At the ML-r2SCAN+rVV10 and r2SCAN level, rhombohedral Ba6N2Te3 in R-3c shows a Fröhlich coupling constant α for holes of 2.52.

At the ML-r2SCAN meta-GGA level, rhombohedral CsTe2Cl6 in R-3m shows a Fröhlich coupling constant α for holes of 4.5.

At the ML-r2SCAN meta-GGA level, trigonal Ca2F3Br in P-3m1 shows a Fröhlich coupling constant α for holes of 7.7.

At the ML-r2SCAN+rVV10 and r2SCAN level, GaCrTe3 in P21/m shows a Fröhlich coupling constant α for holes of 0.302.